Surrogate-model predictions

{"compound": "zincblende SiGe", "system": "As_Ge–S_Ge complex, atomically ordered alloy", "method": "ML-DFT-HSE06", "binding energy (positive if they attract) (between neutral defects) [eV]": 0.42}
{"compound": "anatase TiO2", "system": "C_O–Fe_i complex", "method": "estimated DFT-HSE06", "binding energy (positive if they attract) (Fermi level at mid-gap) [eV]": -0.87}
{"compound": "h-BN", "space_group": "P63/mmc", "system": "Ca on B's site next to Fe on B's site", "method": "ML-predicted DFT-HSE06", "binding energy (positive if they attract) (Fermi level at mid-gap) [eV]": 0.62}
{"compound": "GaN", "system": "cobalt interstitial complexed with a vanadium interstitial", "method": "ML-DFT-HSE06", "binding energy (positive if they attract) (Fermi level at mid-gap) [eV]": -0.41}
{"compound": "alpha-quartz SiO2", "space_group": "P3221", "system": "B_Si–Cr_i complex", "method": "surrogate DFT-HSE06", "binding energy (positive if they attract) (B_Si(-1) + Cr_i(+2) → B_Si–Cr_i(+1)) [eV]": 3.77}
{"compound": "α-Al2O3", "space_group": "R-3c", "system": "C_Al–Be_i complex", "method": "ML-DFT-HSE06", "binding energy (positive if they attract) (C_Al(-1) + Be_i(+2) → C_Al–Be_i(+1)) [eV]": 3.45}
{"compound": "Si", "system": "Ge_Si–Pd_Si complex", "method": "estimated DFT-HSE06", "binding energy (positive if they attract) (Ge_Si(0) + Pd_Si(+1) → Ge_Si–Pd_Si(+1)) [eV]": 0.07}
{"compound": "diamond-cubic Ge", "space_group": "Fd-3m", "system": "Ca on Ge's site next to interstitial Li", "method": "ML-predicted DFT-HSE06", "binding energy (positive if they attract) (Ca_Ge(-2) + Li_i(+1) → Ca_Ge–Li_i(-1)) [eV]": 0.77}
{"compound": "CdTe", "system": "N_Te–Vac_Te complex", "method": "ML-predicted DFT-HSE06", "binding energy (positive if they attract) (Fermi level at mid-gap) [eV]": 0.67}
{"compound": "2H-MoS2", "space_group": "P63/mmc", "system": "P on Mo's site next to Si on S's site", "method": "ML-estimated DFT-HSE06", "binding energy (positive if they attract) (Fermi level at the valence band's top) [eV]": 1.05}
{"compound": "m-HfO2", "system": "Ag_Hf–O_i complex", "method": "estimated DFT-HSE06", "binding energy (positive if they attract) (Ag_Hf(0) + O_i(0) → Ag_Hf–O_i(0)) [eV]": 1.4}
{"compound": "InGaZnO4", "space_group": "P2/m", "system": "Hf on Ga's site next to W on Zn's site, an ordered alloy", "method": "ML-predicted DFT-HSE06", "binding energy (positive if they attract) (Fermi level at mid-gap) [eV]": -0.85}
{"compound": "cubic Sc2O3", "space_group": "Ia-3", "system": "Ag on Sc's site next to Ga on Sc's site", "method": "surrogate DFT-HSE06", "binding energy (positive if they attract) (Ag_Sc(-1) + Ga_Sc(0) → Ag_Sc–Ga_Sc(-1)) [eV]": 0.29}
{"compound": "4H-SiC", "system": "chlorine atom occupying a carbon lattice site complexed with a vanadium interstitial", "method": "estimated DFT-HSE06", "binding energy (positive if they attract) (Cl_C(+1) + vanadium_i(0) → Cl_C–vanadium_i(+1)) [eV]": 1.62}
{"compound": "β-Ga2O3", "system": "O_Ga–Se_O complex", "method": "ML-DFT-HSE06", "binding energy (positive if they attract) (between neutral defects) [eV]": 1.83}
{"compound": "CuAu-type GaInAs2", "system": "C_Ga–Cu_Ga complex, atomically ordered alloy", "method": "estimated DFT-HSE06", "binding energy (positive if they attract) (Fermi level at the conduction band's bottom) [eV]": 0.66}
{"compound": "monoclinic ZrHfO4", "space_group": "Pc", "system": "Li_Zr–W_Hf complex, atomically ordered alloy", "method": "ML-DFT-HSE06", "binding energy (positive if they attract) (between neutral defects) [eV]": 4.68}
{"compound": "hexagonal La2O3", "space_group": "P-3m1", "system": "Nb_La–Y_La complex", "method": "ML-estimated DFT-HSE06", "binding energy (positive if they attract) (Nb_La(-2) + Y_La(0) → Nb_La–Y_La(-2)) [eV]": 0.19}
{"compound": "beta-Si3N4", "system": "C_N–C_N complex", "method": "ML-estimated DFT-HSE06", "binding energy (positive if they attract) (C_N(+1) + C_N(+1) → C_N–C_N(+2)) [eV]": 0.44}
{"compound": "C", "space_group": "Fd-3m", "system": "N on C's site next to interstitial Ni", "method": "ML-DFT-HSE06", "binding energy (positive if they attract) (N_C(-1) + Ni_i(-1) → N_C–Ni_i(-2)) [eV]": 1.68}
{"compound": "zircon-type HfSiO4", "system": "Ag_Si–Mg_Hf complex", "method": "ML-DFT-HSE06", "binding energy (positive if they attract) (Ag_Si(0) + Mg_Hf(0) → Ag_Si–Mg_Hf(0)) [eV]": 1.37}
{"compound": "monoclinic ZrO2", "system": "C_O–Se_O complex", "method": "ML-predicted DFT-HSE06", "binding energy (positive if they attract) (C_O(+2) + Se_O(0) → C_O–Se_O(+2)) [eV]": 1.25}
{"compound": "bixbyite In2O3", "system": "S_O–F_i complex", "method": "ML-DFT-HSE06", "binding energy (positive if they attract) (S_O(0) + F_i(-1) → S_O–F_i(-1)) [eV]": 0.26}
{"compound": "rutile GeO2", "space_group": "P42/mnm", "system": "Na on Ge's site next to a vacancy of Ge", "method": "ML-DFT-HSE06", "binding energy (positive if they attract) (Na_Ge(0) + v_Ge(0) → Na_Ge–v_Ge(0)) [eV]": 2.55}
{"compound": "rhombohedral AlLaO3", "space_group": "R-3c", "system": "C_Al–Hf_Al complex", "method": "ML-estimated DFT-HSE06", "binding energy (positive if they attract) (between neutral defects) [eV]": 1.6}
{"compound": "wurtzite ZnO", "space_group": "P63mc", "system": "Mg on Zn's site next to interstitial Mn", "method": "ML-predicted DFT-HSE06", "binding energy (positive if they attract) (Fermi level at the conduction band's bottom) [eV]": 0.04}
{"compound": "ZnTe", "space_group": "F-43m", "system": "Ge on Zn's site next to interstitial Li", "method": "ML-predicted DFT-HSE06", "binding energy (positive if they attract) (Ge_Zn(+2) + Li_i(+1) → Ge_Zn–Li_i(+3)) [eV]": -0.68}
{"compound": "rutile SnO2", "space_group": "P42/mnm", "system": "C on Sn's site next to O on Sn's site", "method": "ML-predicted DFT-HSE06", "binding energy (positive if they attract) (C_Sn(0) + O_Sn(-2) → C_Sn–O_Sn(-2)) [eV]": 1.18}
{"compound": "tungstenite (WS2)", "space_group": "P63/mmc", "system": "Al_W–Li_i complex", "method": "ML-predicted DFT-HSE06", "binding energy (positive if they attract) (Fermi level at the valence band's top) [eV]": 0.52}
{"compound": "GaSb", "system": "Zn_Ga–Li_i complex", "method": "surrogate DFT-HSE06", "binding energy (positive if they attract) (between neutral defects) [eV]": 1.08}